A fitted model's guesses for known or invented materials (not calculations):

With ML-r2SCAN+SOC, we obtain for Sr3Sn2As4 (P2_1/c) a conduction spin splitting coefficient α of 0.000 eV Å.

With ML-r2SCAN+rVV10 shifted to the HSE06 gap, we obtain for Ba3GeS5 (I4/mcm) a refractive index at 589 nm (along c) of 2.4.